Surrogate-model predictions for materials that may not exist (not first-principles results).

ML-r2SCAN run on Ga3InN4 [P6_3mc, hexagonal] finished: predicted direct band gap = 1.25 eV
ML-HSE06 run on In2NiPd3Sb2Ti4 [I-42d, tetragonal] finished: predicted direct band gap = 0.70 eV
ML-r2SCAN run on CuS8Sc4Y [R3m, rhombohedral] finished: predicted direct band gap = 1.36 eV
ML-r2SCAN+U run on Fe2Mg7O9 [P-4, tetragonal] finished: predicted direct band gap = 2.76 eV
ML-r2SCAN run on K3Rb3Al6Cd3O16 [C2/c] finished: predicted direct band gap = 2.77 eV
ML-r2SCANh run on AgBeLiS4Sn [Pc, monoclinic] finished: predicted direct band gap = 3.01 eV
ML-r2SCAN run on Sr2Cu(HSeO3)2(SeO3)2 [P-1] finished: predicted direct band gap = 2.00 eV
ML-r2SCAN run on BaBeGeO4 [P31c, trigonal] finished: predicted direct band gap = 4.67 eV
ML-HSE06 run on Ac5In3Ga2Se5O10 [I41md] finished: predicted direct band gap = 2.42 eV
ML-r2SCAN+U run on O12P3V2W [P-1, triclinic] finished: predicted direct band gap = 0.56 eV
ML-HSE06 run on O4PbTi [Cmmm, orthorhombic] finished: predicted direct band gap = 2.40 eV
ML-GW (G0W0@r2SCAN) run on GaIn2N3 [Cc, monoclinic] finished: predicted direct band gap = 1.11 eV
ML-r2SCAN+rVV10 run on O6Rh3Y [P2_1/m, monoclinic] finished: predicted direct band gap = 1.29 eV
ML-HSE06 run on La2N2Se2Ti [P4_3, tetragonal] finished: predicted direct band gap = 1.49 eV
ML-r2SCAN run on Cs4F12InRb2Tl [Cmc2_1, orthorhombic] finished: predicted direct band gap = 4.00 eV
ML-HSE06 run on Na3LaNp2Se6 [C2/m] finished: predicted direct band gap = 1.76 eV
ML-r2SCAN+rVV10 run on F4H12N4O2S2Si28 [P-1, triclinic] finished: predicted direct band gap = 1.68 eV
ML-HSE06 run on Br2CsF [P4/mmm, tetragonal] finished: predicted direct band gap = 3.13 eV
ML-r2SCAN+rVV10 run on Br8MgNpSb [P4_2/mnm, tetragonal] finished: predicted direct band gap = 1.63 eV
ML-r2SCAN+rVV10 run on GeHgSe4Zn [I-4, tetragonal] finished: predicted direct band gap = 1.22 eV
ML-r2SCAN+U run on CuLaO5SmSr [Cmmm, orthorhombic] (remark: 4f levels left out) finished: predicted direct band gap = 1.87 eV
ML-r2SCAN run on BiCaH9Mg2Sr3 [P-4m2, tetragonal] finished: predicted direct band gap = 1.99 eV
ML-r2SCAN+U run on Cu2O3Sr [Cmmm, orthorhombic] finished: predicted direct band gap = 1.99 eV
ML-HSE06 run on CeN6Sr3Zr2 [C2/m, monoclinic] finished: predicted direct band gap = 1.64 eV